Estimates for ideal, clean interfaces

Within ML-predicted r2SCAN+rVV10, hexagonal LaZn$_{5}$(0001)/rhombohedral InSe(0001) (remark: this method failed a lab check: work of separation) is found to have a work of separation of 0.54 J/m².
P4/mmm CuAu(101) on P63/mmc Zn(10-10) was studied in ML-predicted r2SCAN+rVV10, where its work of separation equals 2.08 J/m².
Within ML-predicted r2SCAN+rVV10, rhombohedral InBO$_{3}$(10-11)/rhombohedral Ga$_{2}$O$_{3}$(01-12) is found to have a work of separation of 1.33 J/m².
R-3m RbPrSe2(0001) on I4/mmm Dy2O2Te(101) was studied in ML-predicted r2SCAN+rVV10, where its work of separation equals 0.4 J/m².
Within ML-predicted r2SCAN+rVV10, the Ti(0001)/BeO(11−20) interface (remark: this method failed a lab check: a work of adhesion's change between two substrates) is found to have a work of separation of 1.91 J/m².
cubic Na(111)/hexagonal Ba$_{4}$Ta$_{2}$O$_{9}$(0001) was studied in ML-predicted r2SCAN+rVV10 (remark: this method failed a lab check: work of separation), where its work of separation equals 0.66 J/m².
Within ML-predicted r2SCAN+rVV10, cubic LiGa(111)/monoclinic PbTi$_{3}$O$_{7}$(001) (remark: this method failed a lab check: work of separation) is found to have a work of separation of 1.51 J/m².
Within ML-predicted r2SCAN+rVV10, Im-3m Na(110) on P4/mmm FeNi(001) is found to have a work of separation of 1.21 J/m².
Within ML-predicted r2SCAN+rVV10, I-43m Pd16S7(110) on F-43m NbRuSb(110) (remark: this method failed a lab check: work of separation) is found to have a work of separation of 2.92 J/m².
Fd-3m ZrMo2(110) on P63/mmc Ru(10-10) was studied in ML-predicted r2SCAN+rVV10, where its work of separation equals 5.26 J/m².
Within ML-predicted r2SCAN+rVV10, cubic YAg(111)/orthorhombic SrCO$_{3}$(100) (remark: this method failed a lab check: work of separation) is found to have a work of separation of 1.45 J/m².
orthorhombic Pd$_{3}$S(001)/monoclinic ZrS$_{3}$(001) was studied in ML-predicted r2SCAN+rVV10 (remark: this method failed a lab check: work of separation), where its work of separation equals 1.46 J/m².
Within ML-predicted r2SCAN+rVV10, trigonal TiSe$_{2}$(0001)/cubic NaBr(100) (remark: this method failed a lab check: work of separation) is found to have a work of separation of 0.23 J/m².
Within ML-predicted r2SCAN+rVV10, hexagonal AuSn(0001)/hexagonal YGa$_{2}$(10-11) is found to have a work of separation of 2.29 J/m².
Within ML-predicted r2SCAN+rVV10, the Ti(0001)/Sn-terminated Ti$_{2}$SnC(0001) interface (remark: this method has passed no lab check, and failed one on pairs that react) is found to have a work of separation of 3.6 J/m².
cubic ZrW$_{2}$(111)/cubic KBr(100) was studied in ML-predicted r2SCAN+rVV10 (remark: this method failed a lab check: work of separation), where its work of separation equals 0.73 J/m².
Within ML-predicted r2SCAN+rVV10, cubic Mg$_{2}$Ge(111)/hexagonal Si$_{3}$N$_{4}$(0001) is found to have a work of separation of 2.24 J/m².
Within ML-predicted r2SCAN+rVV10, orthorhombic LaLuO$_{3}$(001)/orthorhombic SiB$_{3}$(010) is found to have a work of separation of 1.69 J/m².
Within ML-predicted r2SCAN+rVV10, cubic ZrW$_{2}$(100)/monoclinic Ni$_{3}$Sn$_{4}$(100) is found to have a work of separation of 4.37 J/m².
the Cu(001)/PtCoO$_{2}$(01−12) interface was studied in ML-predicted r2SCAN+rVV10 (remark: this method has passed no lab check, and failed one on pairs that react), where its work of separation equals 2.4 J/m².
cubic Cu(111)/tetragonal Mo$_{5}$Si$_{3}$(110) was studied in ML-predicted r2SCAN+rVV10, where its work of separation equals 3.5 J/m².
orthorhombic LaRh(001)/hexagonal V$_{2}$AlC(0001) was studied in ML-predicted r2SCAN+rVV10, where its work of separation equals 3.05 J/m².
the Be(0001)/CdF$_{2}$(111) interface was studied in ML-predicted r2SCAN+rVV10 (remark: this method failed a lab check: a work of adhesion's change between two substrates), where its work of separation equals 0.8 J/m².
Within ML-predicted r2SCAN+rVV10, trigonal Ni$_{2}$In$_{3}$(10-10)/hexagonal BeO(10-10) (remark: this method failed a lab check: work of separation) is found to have a work of separation of 1.08 J/m².